Approximate values from a learned model.

We ran an ML model of the study of adsorption in HSE06+D4 (starting from r2SCAN's structures) on the (210) surface of LaAu4B2 [I-4] and found that its CO adsorption energy (HSE06+D4) is -1.27 eV.

We ran ML-RPBE on Ru₂IrO₆(001) surface [Pmma] and found that its ΔE_O (RPBE) is 1.86 eV.

We ran an ML model of the study of adsorption in HSE06+D4 (starting from r2SCAN's structures) on ScTiRuO₆(101̄1) surface [P3̄1c] and found that its CO adsorption energy (HSE06+D4) is -0.86 eV.

When the (0001) surface of InWO [R-3m] is calculated with ML-DFT (r2SCAN), the oxygen adsorption energy calculated with the r²SCAN functional is 0.94 eV.

We ran ML-RPBE on ZrRuAg₄(001) surface [P4mm] and found that its energy of adsorption of CH₃ (GGA-RPBE) is 1.21 eV.

We ran ML-RPBE on CsTi₂As₂O(101) surface [I4/mcm] and found that its energy of adsorption of CO (GGA-RPBE) is -1.02 eV.

We ran an ML model of the study of adsorption in HSE06+D4 (starting from r2SCAN's structures) on NiPdAlF₆(110) surface [C2/c] and found that its CO adsorption energy (HSE06+D4) is -1.22 eV.

When the (101) surface of NbNiPt5 [P4/mmm] is calculated with ML-DFT (r2SCAN), the carbon adsorption energy calculated with the r²SCAN functional is 2.06 eV.

When Be₃B₆C₂(213̄1) surface [P6̄] is calculated with ML-RPBE, the ΔE_C (RPBE) is 2.47 eV.

When CaIrPb(101) surface [Pnma] is calculated with ML-RPBE, the ΔE_H (RPBE) is -0.70 eV.

When YIrP(110) surface [P2₁3] is calculated with ML-RPBE, the ΔE_C (RPBE) is 2.39 eV.

We ran an ML model of the study of adsorption in HSE06 (starting from r2SCAN's structures) on the (101) surface of SrSc2TiS6 [P212121] and found that its E_ads(S) from HSE06 is -0.09 eV.

We ran ML-DFT (r2SCAN) on the (001) surface of Zr2Se3 [C2/m] and found that its ΔE_OH* (r2SCAN) is -1.65 eV.

When C₅H₅BrN₂(100) surface [P2₁/c] is calculated with an ML model of the study of adsorption in HSE06+D4 (starting from r2SCAN's structures), the hydrogen adsorption energy E_ads at the HSE06-D4 level is 0.86 eV.

When SiZrO₄(100) surface [I4₁md] is calculated with ML-RPBE, the ΔE_O (RPBE) is 2.64 eV.

When Ga₃Ge₂As₂(116) surface [I4₁/amd] is calculated with ML-DFT (r2SCAN), the ΔE_NH₃* (r2SCAN) is -1.02 eV.